Machine-learning estimates, not calculations

We ran ML-r²SCAN+rVV10 on Ir (001)/N-ended TaN (11−21) (ε-TaN type) (remark: this method has passed no lab check, and failed one on pairs that react) and found that its reversible work per unit area to separate the interface into two free surfaces is 4.13 J/m^2.
We ran ML-r²SCAN+rVV10 on tetragonal CdZnTe2 (112) [zincblende (110)]/chalcopyrite CuAlTe2 (001) and found that its work per unit area to separate the interface into two free surfaces is 0.42 J/m^2.
We ran ML-r²SCAN+rVV10 on tetragonal BaNb4O6 (001)/trigonal Li2CeP2 (0001) (remark: this method failed a lab check: work of separation) and found that its work per unit area to separate the interface into two free surfaces is 1.06 J/m^2.
When Cmce Ga(001) on Pm-3m YPt3(111) is calculated with ML-r²SCAN+rVV10, the work per unit area to separate the interface into two free surfaces is 2.68 J/m^2.
We ran ML-r²SCAN+rVV10 on fcc Pd (110)/α-MoB (001) and found that its work per unit area to separate the interface into two free surfaces is 4.11 J/m^2.
We ran ML-r²SCAN+rVV10 on cubic PbS (100)/tetragonal BaHfN2 (001) and found that its work per unit area to separate the interface into two free surfaces is 0.98 J/m^2.
When anti-PbCl2-type Cs2S (001)/cubic KCl (100) is calculated with ML-r²SCAN+rVV10, the work per unit area to separate the interface into two free surfaces is 0.25 J/m^2.
When orthorhombic NiGe (001)/pyroxene-type BiGaO3 (001) is calculated with ML-r²SCAN+rVV10 (remark: this method failed a lab check: work of separation), the work per unit area to separate the interface into two free surfaces is 1.05 J/m^2.
We ran ML-r²SCAN+rVV10 on kesterite Cu2ZnSnS4 (001)/tetragonal BaMoO4 (001) and found that its work per unit area to separate the interface into two free surfaces is 0.82 J/m^2.
We ran ML-r²SCAN+rVV10 on C2/m NbTe2(10-1) on P4/nmm PaAs2(001) and found that its work per unit area to separate the interface into two free surfaces is 0.42 J/m^2.
When η′-Cu6Sn5 (110)/bcc Ta (100) is calculated with ML-r²SCAN+rVV10, the work per unit area to separate the interface into two free surfaces is 3.6 J/m^2.
When fcc Pt (111)/trigonal MgBr2 (0001) is calculated with ML-r²SCAN+rVV10 (remark: this method failed a lab check: work of separation), the work per unit area to separate the interface into two free surfaces is 0.44 J/m^2.